Machine-learning estimates, not calculations

ML-estimated r2SCAN+rVV10 gives RuAl2(001) covered by Ta2N(0001) (remark: this method failed a lab check: work of separation) a work of separation W_sep of 4.41 J m-2.
ML-estimated r2SCAN+rVV10 gives monoclinic MoO2(10-1) covered by PtGe(001) a work of separation W_sep of 0.93 J m-2.
ML-estimated r2SCAN+rVV10 predicts that Cmcm Ta3N5(001) on P-3m1 Ag2BaS2(0001) has a work of separation W_sep of 1.43 J m-2.
ML-estimated r2SCAN+rVV10 gives ZrIr3(111) covered by TiRu(111) a work of separation W_sep of 4.47 J m-2.
ML-estimated r2SCAN+rVV10 gives Pm-3m TmMg(110) on P63/mmc NiSb(10-10) a work of separation W_sep of 2.71 J m-2.
ML-estimated r2SCAN+rVV10 gives Ir2Si(010) covered by TiB2(0001) a work of separation W_sep of 6.14 J m-2.
ML-estimated r2SCAN+rVV10 gives MnGa(001) covered by FeNi3(100) a work of separation W_sep of 4.82 J m-2.
ML-estimated r2SCAN+rVV10 predicts that cubic ZrO2(111) covered by HfRu(111) (remark: this method failed a lab check: work of separation) has a work of separation W_sep of 2.12 J m-2.
ML-estimated r2SCAN+rVV10 gives Rh(100) covered by Ca(100) a work of separation W_sep of 3.19 J m-2.
ML-estimated r2SCAN+rVV10 predicts that Ti2O3(0001) covered by MoC(11-20) has a work of separation W_sep of 2.92 J m-2.
ML-estimated r2SCAN+rVV10 gives CdZnTe2(001) [zincblende (100)] covered by ZnTe(110) a work of separation W_sep of 0.24 J m-2.
ML-estimated r2SCAN+rVV10 predicts that Be(0001) covered by ScB12(111) has a work of separation W_sep of 4.39 J m-2.